Output of a DFT surrogate for known or invented materials (not simulated directly).

When InMoO4 (space group P2/c, monoclinic) is calculated with ML-r²SCAN+U (remark: without LO-TO splitting), the top optical phonon is 805 cm-1.
When CaCO3 (space group Pmmn) is calculated with ML-r2SCAN (remark: without LO-TO splitting), the top optical phonon is 1503 cm-1.
When KNa2Bi3O6 (space group R-3m) is calculated with ML-r2SCAN (remark: without LO-TO splitting), the top optical phonon is 560 cm-1.
When Hf3Co2Zn3 (space group Cmcm, orthorhombic) is calculated with ML-r2SCAN (remark: without LO-TO splitting), the top optical phonon is 264 cm-1.
When Fe15ScO24 (space group R-3, rhombohedral) is calculated with ML-r²SCAN+U (remark: without LO-TO splitting), the top optical phonon is 697 cm-1.
When V3(PO4)2 (vanadium(II) phosphate) (space group Cmce, orthorhombic) is calculated with ML-r²SCAN+U (remark: without LO-TO splitting), the top optical phonon is 1092 cm-1.
We ran ML-r²SCAN+U on Mn3(P2O7)2 (space group P1, triclinic) (remark: without LO-TO splitting) and found that its top optical phonon is 1223 cm-1.
We ran ML-r²SCAN+rVV10 on CsAuBr4 (space group C2/c) (remark: without LO-TO splitting) and found that its top optical phonon is 243 cm-1.
We ran ML-r2SCAN on BaSi(BO3)2 (space group R-3) (remark: without LO-TO splitting) and found that its top optical phonon is 1285 cm-1.
We ran ML-r2SCAN on YCuS2 (space group P212121, orthorhombic) (remark: without LO-TO splitting) and found that its top optical phonon is 350 cm-1.
When Pt4Br7F9 (space group Pm, monoclinic) is calculated with ML-r2SCAN (remark: without LO-TO splitting), the top optical phonon is 553 cm-1.
We ran ML-HSE06+D3 on AsPoI (space group R3m, rhombohedral) (remark: without LO-TO splitting) and found that its top optical phonon is 210 cm-1.